{"formula": "(11-26) Ta6Zn4Ag3Ge3Ru8 surface", "sg": "#148", "xc": "ML-r²SCAN", "work function Φ [eV]": 4.38}